Estimates, from a fitted model

# ML-estimated zero-frequency dielectric constant; ML-estimated linear thermal expansion coefficient [10⁻⁶ K⁻¹]
Ba2Ho0.99Gd0.01NbEr0.016O6.032: 39.7, 7.5
NiFe1.6Mn0.4Se4O12: 10.6, 12.6
Cm Cd4NdFe3O10: 19.9, 9.2
Al2Fe2GeO8: 12.0, 6.7
BaY2Ge3O10: 10.6, 6.0
SrWS4: 10.4, 14.8
Zn2H3C2WBr3O5: 5.2, 18.3
GeV3.16Nb0.84S8: 14.4, 11.9
SrEu2PdO5: 17.6, 9.9
Y2Se3: 14.2, 10.0
RbLiCl2: 6.5, 39.6
ZrNb2ZnO8: 26.1, 6.6
Os0.9Ir0.1O2: 15.6, 4.5
Sr(HO)2: 8.1, 14.1
Ca2ZrSe2N4O18: 8.3, 20.6
CsBe3I7: 5.5, 30.9